Calculated results with some random noise added

ferroelectric orthorhombic hafnium(IV) oxide, C on the O site adjacent to Mg on the Hf site; approximate DFT-HSE06; pairing energy for C_{O}⁻² + Mg_{Hf}⁻² ⇌ (C_{O}–Mg_{Hf})⁻⁴ (positive = bound) -1.1 eV